ML estimates for materials that may not exist (not calculations).

[an ML model of a learned potential] a-Sc18.6Si16.6Y5.2O41.1N18.5: density = 3.6 g/cm³
[an ML model of a learned potential] amorphous Sb8As6Se86: density = 4.4 g/cm³
[an ML model of a learned potential] amorphous As82Sr18 oxynitride with 22% N: density = 4.1 g/cm³
[an ML model of a learned potential] amorphous silicon-tellurium-sulfur (16 at.% Si, 71 at.% Te and 13 at.% S): density = 4.7 g/cm³
[an ML model of a learned potential] a-Si26.7Sc10.9O47.4N15: density = 2.8 g/cm³
[an ML model of a learned potential] a-Si19Ta11.4La1.3O68.4: density = 4.1 g/cm³
[an ML model of a learned potential] amorphous Si74Al13La8Mg5 oxide: density = 2.6 g/cm³
[an ML model of a learned potential] amorphous Ga13Si15Ge72: density = 4.7 g/cm³
[an ML model of a learned potential] a-Si15.2La11.8Al10O63: density = 3.9 g/cm³
[an ML model of a learned potential] amorphous silicon-arsenic-sulfur (40 at.% Si, 13 at.% As and 47 at.% S): density = 2.2 g/cm³
[an ML model of a learned potential] amorphous germanium-selenium-sulfur (21 at.% Ge, 18 at.% Se and 61 at.% S): density = 2.7 g/cm³
[an ML model of a learned potential] amorphous Sr-doped SiO2 (3 cation % Sr): density = 2.3 g/cm³
[an ML model of a learned potential] amorphous arsenic-antimony-selenium (41 at.% As, 14 at.% Sb and 45 at.% Se): density = 4.6 g/cm³
[an ML model of a learned potential] amorphous gallium-silicon-arsenic-selenium (7 at.% Ga, 1 at.% Si, 43 at.% As and 49 at.% Se): density = 4.4 g/cm³
[an ML model of a learned potential] amorphous Ga24Sb14S62: density = 3.6 g/cm³
[an ML model of a learned potential] amorphous Al47Ta33Si20 oxide: density = 4.4 g/cm³
[an ML model of a learned potential] a-La15.5Si10.3Ta8.6O65.5: density = 5.7 g/cm³
[an ML model of a learned potential] amorphous Mg61Sb33Ti6 oxynitride with 8% N: density = 4.1 g/cm³
[an ML model of a learned potential] amorphous germanium-silicon-selenium-sulfur (3 at.% Ge, 18 at.% Si, 61 at.% Se and 18 at.% S): density = 3.1 g/cm³
[an ML model of a learned potential] amorphous Sc-doped GeO2 (11 cation % Sc): density = 3.2 g/cm³
[an ML model of a learned potential] amorphous S oxynitride with 12% N: density = 3.0 g/cm³
[an ML model of a learned potential] amorphous gallium-germanium-selenium-sulfur (8 at.% Ga, 38 at.% Ge, 47 at.% Se and 7 at.% S): density = 4.5 g/cm³
[an ML model of a learned potential] amorphous germanium-arsenic-antimony-tellurium-selenium (10 at.% Ge, 16 at.% As, 32 at.% Sb, 12 at.% Te and 30 at.% Se): density = 5.3 g/cm³
[an ML model of a learned potential] amorphous As81Ta19 oxide: density = 4.3 g/cm³
[an ML model of a learned potential] amorphous Ge60Ta29Ti11 oxide: density = 4.4 g/cm³
[an ML model of a learned potential] a-Si15.8Sc13.8Mg12.1O46.1N12.2: density = 3.1 g/cm³
[an ML model of a learned potential] a-Si17.1Mg11.3Sc10.5O61.2: density = 2.9 g/cm³
[an ML model of a learned potential] a-Si29.1La7.2Ti1.5O42.3N19.9: density = 3.5 g/cm³
[an ML model of a learned potential] a-Mg23.5Si11.3Ta7.1O45.8N12.2: density = 4.2 g/cm³
[an ML model of a learned potential] amorphous Ge46Si8Sb8S30Te8: density = 4.0 g/cm³
[an ML model of a learned potential] amorphous Si13Ge3Se70S14: density = 3.4 g/cm³
[an ML model of a learned potential] amorphous Si16Sb5Te79: density = 5.1 g/cm³